At the ML-r²SCAN level, Ba5BeO66Ta24 in #143 (at T = 300 K) shows an isotopically pure lattice thermal conductivity of 2.2 W/(m K).

According to ML-r²SCAN, amorphous Zn57Ni25Nb10In8 oxide (remark: a learned potential made the glass) has a static dielectric constant of 15.

According to ML-HSE06 + spin-orbit coupling, the Si1−xGex (x = 0.59375)/Ge heterojunction, coherently strained to (110)-oriented Si (remark: this method failed a lab check) has a hole barrier from the first layer into the second of -0.4 eV.

According to ML-r2SCAN+rVV10, Ir(111) on W2C(101) (ζ-Fe2N structure) (remark: this method failed a lab check) has a work of separation of 4.6 J/m².

At the ML-r²SCAN level, the interface between GaNb and a-HfO2, with 2 interfacial O atoms per nm² (remark: a learned potential made the glass) shows a unrelaxed work of separation of 2.3 J/m².

At the ML-r2SCAN+rVV10 with HSE06 band edges level, Hg vacancy in MgHgZn2O4 in I-42m (in the growth that favours it most) (remark: further charges may be stable) shows a formation energy with Fermi level in mid gap of 3.6 eV.

At the ML-r²SCAN level, AuHf6Sn2 in #187 shows a plasma frequency of 3.4 eV.

At the ML-HSE06 + spin-orbit coupling level, the AlxGa1−xSb (x = 0.875)/InxAl1−xSb (x = 0.3125) heterojunction, coherently strained to (001)-oriented AlAs0.375Sb0.625 (remark: this method failed a lab check) shows an electron barrier from the first layer into the second of 0.0 eV.